Estimates, from a fitted model

For each compound: ML-estimated atomic volume Ω [Å³]; ML-estimated bulk modulus [GPa]; ML-estimated total thermal conductivity [W/(cm K)]; ML-estimated formation enthalpy per atom [eV/atom]; ML-estimated melting point [K]
KTbSe2 | 29.0 39.2 0.0267 -2.0 1700
Si4H6FO6Tb (C2/m) | 13.31 25.2 0.0229 -1.9 680
BiAg₂F₈ | 15.15 30.3 0.0091 -1.6 580
TeH₆C₂O | 11.40 11.1 0.0151 -0.19 360
Ba₁.₆₅Pr₀.₃₅CoO₄ | 15.92 83 0.0150 -2.4 1700
Mn3Ag3C2F17 | 13.30 39.7 0.0084 -2.2 710
Mn9Ga2Si8K8O32 | 14.48 78 0.0201 -2.6 1500
RbHoC2O6 (C2/c) | 13.68 54 0.0161 -2.4 1300
K₈SiSe₆ | 32.2 19.3 0.0083 -1.3 1000
Ca₄Co₃TbO₁₀ | 11.97 145 0.0245 -2.5 1800
BaZnSeO | 21.6 58 0.0201 -2.0 1500
cubic K₂SnF₆ (potassium hexafluorostannate(IV)) (Fm3̄m, No. 225) | 15.50 24.1 0.0255 -3.0 990
ZnFe₂HP₃O₁₂ | 11.17 94 0.0375 -2.1 1200
MoNF₄ | 15.33 14.4 0.0147 -1.9 390
CoV₂CaNa₂O₈ | 12.66 79 0.0186 -2.4 1300
Cu₃Cr₄As₆O₂₄ | 11.92 85 0.0389 -1.6 1400
cubic SnCo₂Mg (Fm3̄m, No. 225) | 14.28 132 0.57 -0.14 1500
TaCsAs₂O₈ | 17.05 31.9 0.0251 -2.1 1400
CaAl6Ge4O18 | 9.76 195 0.0473 -2.9 1700
Mn₇Sb₁₀I₈O₁₈ | 21.3 31.3 0.0135 -1.4 990
ZnH₂ (zinc hydride) | 11.14 23.2 0.0501 0.04 420
IrY₃B₇ | 11.72 184 0.085 -0.73 2500
H14PbC14I6 | 16.30 10.0 0.0202 0.05 510
Ag₇VSe₆ | 22.1 46.7 0.00294 -0.25 1000